Output of a DFT surrogate for materials that may not exist

ML-HSE run on SmY₂O₄Br (R3) finished: electronic contribution to the dielectric constant = 3.7
ML-HSE06, on the structure from r²SCAN+U run on KVTeO6 (Ima2) finished: electronic contribution to the dielectric constant = 4.0
ML-HSE run on SrCa₂MgS₄ (Cmcm) finished: electronic contribution to the dielectric constant = 4.3
ML-r²SCAN run on TlEuO₂ (Ima2) finished: ε_elec from r2SCAN = 6.5